## rhombohedral K4La3US8 [R-3m, no. 166]
ML-HSE results
estimated band gap E_g: 1.16 eV

## amorphous Ge13As10Te77
ML-r²SCAN results
remark: a learned potential made the glass
static k value: 29.1

## monoclinic CuFe2F8 [P2_1/c, no. 14]
ML-r²SCAN results
effective mass of holes: 14.7 mₑ

## orthorhombic Sr2MgSbAs [C222_1, no. 20]
ML-r2SCAN+rVV10 results
shear modulus: 26.0 GPa

## tetragonal Y9TcO13F6 [I4/mmm, no. 139]
ML-r²SCAN results
m_e*: 4.9 mₑ

## tetragonal Ni4PdZn5 [P4/mmm, no. 123], (001) surface plane
ML-RPBE results
hydrogen adsorption energy calculated with the RPBE functional: -0.12 eV

## amorphous Al0.85Mg0.15O1.425
an ML model of a learned potential results
mass per unit volume: 2.90 g/cm3

## Ba3CaMo2O9 [C2]
ML-r2SCAN+U results
m_e*: 1.71 mₑ

## CaPt3 [Pm-3m]
ML-r²SCAN results
ρ(300 K): 17.5 uOhm cm

## monoclinic Ca9La6Ce5Pt20 [Pm, no. 6]
ML-r²SCAN results
estimated band gap E_g: 0.00 eV

## SnO2(110) (rutile type)/Mo(110) interface
ML-r2SCAN+rVV10 results
remark: this method failed a lab check
ideal work of separation: 2.62 J m⁻²

## ZrO2 covered by Ag3Zr
ML-r²SCAN results
remark: a learned potential made the glass; this method failed a lab check
gate electrode EWF: 3.82 eV

## amorphous Si0.76Ta0.16Sc0.08OxNy (N/(N+O) = 0.09)
ML-r²SCAN results
remark: a learned potential made the glass
energy of formation (E_form): -2.76 eV/atom

## cubic beryllium [Fm-3m, no. 225], dilute Ru impurity
ML-r²SCAN results
solution energy referenced to the solute's elemental chemical potential: -0.43 eV

## orthorhombic RbLuMnTe3 [Cmcm, no. 63]
ML-HSE results
high-frequency relative permittivity: 5.90

## single-layer Sb2Te3/ZrN(100) interface
ML-r2SCAN+rVV10 results
W_ad (unrelaxed): 1.27 J m⁻²

## HoMg12 [I4/mmm]
ML-r²SCAN results
shear modulus: 31.4 GPa

## amorphous Hf56Al17Li14Ta13 oxide
ML-r2SCAN+rVV10 results
remark: a learned potential made the glass
elastic modulus (E): 134 GPa

## monoclinic zinc tin antimonide [P2_1/c, no. 14], (001) surface plane
ML-r2SCAN+rVV10 results
surface energy per unit area: 0.46 J m⁻²

## orthorhombic KNaTiF6 [P2_12_12_1, no. 19]
ML-r²SCAN results
effective mass of holes: 39 mₑ

## orthorhombic RbAs2Se3 [Pnma, no. 62], bromine-for-selenium substitution
ML-HSE results
remark: further charges may be stable
(+1/0) charge transition level above the VBM: 1.29 eV

## monoclinic CdAlGeAs3 [Cc, no. 9]
ML-r2SCAN+rVV10 results
estimated band gap E_g: 0.67 eV

## tetragonal Ti2Ca2Au [I4/mmm, no. 139]
ML-r²SCAN results
bulk modulus B: 49.0 GPa

## orthorhombic Fe6Co3RhSe14 [Pnnm, no. 58], (110) surface plane
ML-r²SCAN results
work function Φ: 5.34 eV

## amorphous Y50Zr28Hf17La5 oxide
ML-r2SCAN with HSE06's shift results
remark: a learned potential made the glass; this method failed a lab check
estimated Tauc optical gap: 5.31 eV

## ZnFe7Si4O16 [R3]
ML-r2SCAN+U and HSE06 results
high-frequency relative permittivity: 3.48

## CaGe2O5 [P-1], Ca migration by the vacancy mechanism, charge: 2, path: the easiest
ML-r2SCAN on a learned potential's paths results
diffusion barrier: 3.32 eV

## amorphous Y63Zn31Ga6 oxide
ML-r2SCAN+rVV10 results
remark: a learned potential made the glass
elastic modulus (E): 105 GPa

## Sr2LiFeNi8P5 [P42/mnm]
ML-r²SCAN results
estimated band gap E_g: 0.00 eV

## amorphous As54Ge9S4Te33
an ML model of a learned potential results
mass per unit volume: 4.96 g/cm3

## HfZr2Sc2Bi3As [I4mm], (112) surface
ML-r²SCAN results
work function Φ: 3.76 eV

## HfO2 covered by SnHf
ML-r²SCAN results
remark: a learned potential made the glass
W_sep (unrelaxed): 1.80 J m⁻²